Predictions of a model fitted to DFT for real and hypothetical materials (not first-principles results):

ML-r2SCAN+rVV10 run on Sr(111) on SiO2(100) (rutile structure) (remark: this method failed a lab check) finished: work of separation (WoS) = 0.68 J/m²
ML-r2SCAN+rVV10 with HSE06 band edges run on orthorhombic Y3GaO6(110)/hexagonal GaN(11-20) finished: valence band lineup (Y3GaO6 measured from GaN) = -1.23 eV
ML-r²SCAN run on C3Nb on amorphous ZrO2 (remark: a learned potential made the glass) finished: W_sep (unrelaxed) = 1.60 J/m²
ML-RPBE run on (100)-oriented Ca2LaSi4 surface (space group Immm) finished: OH adsorption energy (RPBE) = -1.56 eV
ML-r2SCAN with HSE06's shift run on a-ZrNbHfOx (Zr:Nb:Hf = 57:27:16) (remark: a learned potential made the glass; this method failed a lab check) finished: predicted Eg (Tauc) = 4.41 eV
ML-r2SCAN, with HSE06's ε∞ run on ordered Ca0.25Sr0.75TiO3 (space group R-3m) finished: εs = 183
ML-HSE run on Ga2AlP3 (space group I-4m2), (116) surface, from the bulk band edges finished: ionization energy = 5.89 eV
ML-r²SCAN run on amorphous SiO2/HfO2 stack with an oxide layer whose cations are 75% germanium and 25% samarium (remark: a learned potential made the glass; this method failed a lab check; the HfO2 is largely crystalline) finished: gate threshold voltage shift = -0.169 V
ML-HSE06+SOC run on In0.125Ga0.875Sb/AlAs0.25Sb0.75 heterojunction on In0.3125Ga0.6875As(001) (remark: this method failed a lab check) finished: valence band lineup (In0.125Ga0.875Sb measured from AlAs0.25Sb0.75) = 0.73 eV
ML-DD-RSH-CAM run on SrMo2O7 (space group Pa-3), O vacancy (remark: further charges may be stable) finished: ε(1+/0) − Ev = 5.91 eV
ML-r2SCAN+rVV10 run on Pm-3n Nb3Ge(111) on F-43m CdTe(110) (remark: this method failed a lab check) finished: work of interfacial separation = 1.88 J/m²
ML-r²SCAN run on crystalline InZrN2 on amorphous ZrO2, interfacial oxygen 7 nm⁻² (remark: a learned potential made the glass; this method failed a lab check) finished: Φm,eff = 4.68 eV
ML-HSE run on SmRhGe (space group Pnma) (remark: 4f levels left out) finished: predicted E_gap = 0.00 eV
ML-r2SCAN+rVV10 with HSE06 band edges run on monolayer HfS2 on Sn(100) (remark: this method failed a lab check) finished: electron injection barrier = 0.28 eV
ML-r²SCAN run on Ru2P contact to AlN(000-1) finished: interfacial energy = 2.18 J/m²
ML-r²SCAN run on Na2Sn2(CO3)3 (space group Amm2) finished: hole effective mass = 1.64 m₀
ML-r2SCAN+rVV10 run on Ta2BBr6NO6 (space group Pc) finished: bulk modulus B = 20.4 GPa
ML-r²SCAN run on amorphous Fe–Co–Lu–Si alloy (59 at.% Fe, 19 at.% Co, 13 at.% Lu and 9 at.% Si) (remark: a learned potential made the glass; the modulus is about 15% above a fully relaxed glass's) finished: modulus of elasticity in tension = 124 GPa
ML-HSE run on Y3BiO7 (space group P-1), Pb on Bi's site (remark: further charges may be stable) finished: ε(1+/0) − Ev = 0.57 eV
ML-r2SCAN with HSE06 band edges run on WRh3 contact to GaSb(001) (remark: this method failed a lab check) finished: electron injection barrier = 0.49 eV
ML-r2SCAN+rVV10 run on ML MoSi2N4/VS2 finished: Wad (unrelaxed) = 0.32 J/m²
ML-r²SCAN run on (001)-oriented LaRhIrGe2 surface (space group P4/nmm) finished: work function Φ = 2.65 eV
ML-r²SCAN run on largely disordered Ba3Tl on amorphous ZrO2 (remark: a learned potential made the glass) finished: W_sep (unrelaxed) = 3.10 J/m²
ML-r²SCAN run on SrAuPdGe2 (space group I-4m2) finished: plasma energy ħω_p = 5.35 eV
ML-r2SCAN+rVV10 run on Bi2Te3Se6 (space group R3m) (remark: without LO-TO splitting) finished: highest Γ-point phonon frequency = 203 cm-1
ML-HSE06 on a learned potential's paths run on GeZr3O8 (space group P-1), migration of the oxygen vacancy, ion charge: -2, path: the easiest finished: activation barrier for hopping = 0.80 eV
ML-r²SCAN run on (0001)-oriented BaSe3S4 surface (space group P3) finished: surface energy per unit area = 0.13 J/m²
ML-r2SCAN+rVV10 run on (0001)-oriented AlNaS2 surface (space group R-3m) finished: ionization energy = 2.75 eV
ML-r²SCAN run on Ti2RuTl (space group I4/mmm) finished: rigidity modulus = 43.9 GPa
ML-r2SCAN with HSE06 band edges run on Y4N2Te3 (space group C2/m), antisite tellurium on the nitrogen sublattice (TeN), in the growth that favours it most (remark: further charges may be stable) finished: defect formation energy E^f for a mid-gap Fermi level = 1.80 eV
ML-r2SCAN+rVV10 run on amorphous Hf48Nb33Zn19 oxide (remark: a learned potential made the glass) finished: modulus of elasticity in tension = 113 GPa
ML-r2SCAN+U+rVV10 run on (010)-oriented BaGd2MgO5 surface (space group Immm) finished: ionization energy = 5.55 eV